Estimates, from a fitted model

Columns: ML-estimated refractive index; ML-estimated formation enthalpy [eV per atom]; ML-estimated nanoindentation hardness [gigapascals]; ML-estimated melting point [K]; ML-estimated energy gap [eV]
Pb0.33Mg0.541Ca0.0968Sr0.0323F2 = 1.56, -3.4, 2.8, 1132, 6.7
NaHgCl3H4Se2 (space group Pnma) = 1.86, -0.65, 0.61, 442, 3.2
Ni2Rb2S3Cl12 = 1.80, -1.0, 1.2, 565, 2.4
Li2Sb8O13 = 2.12, -1.6, 3.1, 956, 3.1
Na0.98Li0.02AsF6 (space group R-3) = 1.33, -2.6, 1.1, 534, 7.0
Mg(BrF4)F = 1.46, -2.1, 2.0, 560, 4.4
O2H6.4F1.6TeCl6 = 1.65, -0.9, 0.62, 302, 3.7
Rb2Mg3P4O14 = 1.54, -2.8, 4.8, 1310, 7.2